Estimated by a model fitted to DFT

Task: estimate the surrogate r2SCAN+rVV10 result for Pm-3n Mo3Ga(100) on R-3c InF3(10-14) (remark: this method failed a lab check: work of separation).
Answer: W$_{sep}$ 2.09 J/m²

Task: estimate the surrogate r2SCAN+rVV10 result for Pm-3m MgPd(111) on Pmmn RuB2(001).
Answer: W$_{sep}$ 3.07 J/m²

Task: estimate the surrogate r2SCAN+rVV10 result for P6222 NbGe2(10-10) on I4/mcm Nb5Si3(110).
Answer: W$_{sep}$ 4.09 J/m²

Task: estimate the surrogate r2SCAN+rVV10 result for Fm-3m NdSb(100) on I4/mmm WSi2(001).
Answer: W$_{sep}$ 1.96 J/m²

Task: estimate the surrogate r2SCAN+rVV10 result for the tetragonal Nb$_{3}$Si$_{2}$(100)/tetragonal LaOF(101) interface (remark: this method failed a lab check: work of separation).
Answer: W$_{sep}$ 1.35 J/m²

Task: estimate the surrogate r2SCAN+rVV10 result for the cubic Al(100)/cubic RbMnF$_{3}$(100) interface (remark: this method failed a lab check: work of separation).
Answer: W$_{sep}$ 0.88 J/m²

Q: What does surrogate r2SCAN+rVV10 give for I41/amd YSi2(001) on F-43m GaP(100) (remark: this method failed a lab check: work of separation)?
A: The W$_{sep}$ is 2.36 J/m².

Task: estimate the surrogate r2SCAN+rVV10 result for Al$_{3}$Sc(111)/berlinite-type GaPO$_{4}$(01$\bar{1}$2) (remark: this method failed a lab check: a work of adhesion's change between two substrates).
Answer: W$_{sep}$ 1.47 J/m²

Task: estimate the surrogate r2SCAN+rVV10 result for the hexagonal TaB$_{2}$(10$\bar{1}$1)/orthorhombic Cu$_{2}$SnTe$_{3}$(010) interface.
Answer: W$_{sep}$ 1.3 J/m²

Task: estimate the surrogate r2SCAN+rVV10 result for the cubic SrPd$_{2}$(100)/tetragonal Ag$_{2}$ZnSnS$_{4}$(001) interface (remark: this method failed a lab check: work of separation).
Answer: W$_{sep}$ 2.01 J/m²

Q: What does surrogate r2SCAN+rVV10 give for P-3m1 CaMg2As2(10-11) on P-3m1 SnSe2(0001)?
A: The W$_{sep}$ is 0.45 J/m².

Task: estimate the surrogate r2SCAN+rVV10 result for the cubic ZrW$_{2}$(111)/cubic Li$_{3}$Sb(111) interface (remark: this method failed a lab check: work of separation).
Answer: W$_{sep}$ 1.96 J/m²

Q: What does surrogate r2SCAN+rVV10 give for Ga(010)/trigonal boria-type B$_{2}$O$_{3}$(01$\bar{1}$1) (remark: this method failed a lab check: a work of adhesion's change between two substrates)?
A: The W$_{sep}$ is 0.19 J/m².

Q: What does surrogate r2SCAN+rVV10 give for the tetragonal Zr$_{5}$Te$_{4}$(100)/cubic LaH$_{2}$(111) interface?
A: The W$_{sep}$ is 0.85 J/m².

Q: What does surrogate r2SCAN+rVV10 give for Pm-3m ZrRu(110) on P63/mmc NbSe2(0001)?
A: The W$_{sep}$ is 2.33 J/m².

Task: estimate the surrogate r2SCAN+rVV10 result for I41/amd YSi2(001) on Fm-3m ScS(100).
Answer: W$_{sep}$ 1.21 J/m²

Q: What does surrogate r2SCAN+rVV10 give for the cubic Ba$_{3}$SnO(111)/hexagonal Ti$_{2}$AlN(0001) interface?
A: The W$_{sep}$ is 2.33 J/m².

Q: What does surrogate r2SCAN+rVV10 give for TiN(001)/wurtzite-type AlN(10$\bar{1}$0) (remark: this method failed its lab check)?
A: The W$_{sep}$ is 1.62 J/m².

Task: estimate the surrogate r2SCAN+rVV10 result for P-3m1 MgCl2(0001) on P-421m BaSe3(100).
Answer: W$_{sep}$ 0.14 J/m²

Task: estimate the surrogate r2SCAN+rVV10 result for the cubic LaZn(100)/tetragonal Ni$_{2}$B(211) interface.
Answer: W$_{sep}$ 3.61 J/m²

Task: estimate the surrogate r2SCAN+rVV10 result for the hexagonal Ti(10$\bar{1}$0)/monoclinic TaTe$_{2}$(20$\bar{1}$) interface.
Answer: W$_{sep}$ 2.12 J/m²

Q: What does surrogate r2SCAN+rVV10 give for Ce(111)/X1 oxyorthosilicate-type La$_{2}$SiO$_{5}$($\bar{1}$01) (remark: this method failed a lab check: a work of adhesion's change between two substrates)?
A: The W$_{sep}$ is 1.22 J/m².

Q: What does surrogate r2SCAN+rVV10 give for the tetragonal MnPt(101)/tetragonal ThOSe(001) interface (remark: this method failed a lab check: work of separation)?
A: The W$_{sep}$ is 1.03 J/m².

Task: estimate the surrogate r2SCAN+rVV10 result for the cubic Ta(110)/cubic CsCl(110) interface (remark: this method failed a lab check: work of separation).
Answer: W$_{sep}$ 0.48 J/m²